All values below are estimates from a machine-learned model of what the named method would give, not calculations or measurements. Some random noise has been added.

Applied to P at a site normally held by Ge sitting between the YSi film and the Ge(110) surface (remark: an idealized interface), ML-r2SCAN gives the interface segregation energy (referenced to the dopant inside the semiconductor, negative if the best interface site attracts it) as -1.6 eV.
Within the ML-r2SCAN approximation, the segregation energy per dopant atom for a single Al interstitial at an interface site in the La (fcc)/SiGe(001) stack (remark: an idealized interface) takes the value about -2.5 eV.
For a single Ge atom replacing Si at the plane of contact between BaGe6 (relaxed from COD 4341768) and Si(110) (remark: an idealized interface), ML-r2SCAN gives the segregation energy (minimum dopant energy over interface sites minus its energy within the semiconductor) as -0.2 eV.
The ML-r2SCAN interface segregation energy for the Mo interstitial at the interface between LaGe and Ge(110) (remark: an idealized interface) is about -1.99 eV.
What does ML-r2SCAN give for the segregation energy (negative when the best interface site is more stable than a site inside the semiconductor) of Ta2B on Si(111) with Mn at an interstitial site at the interface (remark: an idealized interface)? -2.74 eV.
With exchange and correlation described by ML-r2SCAN, the segregation energy for Mo3Ge on Si(001) with As substituting for Si at the interface (remark: an idealized interface) is about -0.7 eV.
Applied to an extra Ag atom between lattice sites at the interface that Si(111) forms with Zr2Cu (remark: an idealized interface), ML-r2SCAN gives the solute segregation energy (energy with the dopant at its preferred interface site less that with it in the semiconductor) as about -1.97 eV.
The predicted interface segregation energy (lowest-energy interface site minus semiconductor bulk site) for In substituting for Si at the boundary between Si3Ge(001) and a film of amorphous Y2Zr2O7 (remark: an idealized interface; a learned potential made the glass), using ML-r2SCAN, is 0.0 eV.
Within ML-r2SCAN, the interface segregation energy for Se occupying one Si site in the interfacial region of Hf2Cu (relaxed from COD 1524980)/Si(110) (remark: an idealized interface) comes to about -2.2 eV.
Property: energy of segregation (dopant at the optimal interface site minus dopant in the semiconductor); system: P at a site normally held by Si at the buried interface of Sr (fcc)-covered Si(110) (remark: an idealized interface); ML-r2SCAN value: -1.5 eV.
With exchange and correlation described by ML-r2SCAN, the segregation energy (final minus initial energy as the dopant leaves the semiconductor interior for the best interface site) for one Sn atom in place of a host Ge atom at an interface site in the Tl (hcp)/Ge(001) stack (remark: an idealized interface) is -0.47 eV.
The segregation energy (dopant energy at the best interface site minus that inside the semiconductor) for the Ru_i defect at the Ge(111) face beneath a layer of Lu3Si5 (remark: an idealized interface), according to ML-r2SCAN, is -3.15 eV.
Going by ML-r2SCAN, the bulk-to-interface transfer energy (dopant energy at the best interface site minus that in the semiconductor) for the Zn (hcp)/Si(110) interface with the Sc_i defect (remark: an idealized interface) should be -2.57 eV.
The entry for Se occupying one Si site in the interfacial region of ScPt3/Si(111) (remark: an idealized interface) records the ML-r2SCAN interfacial segregation energy as -1.8 eV.
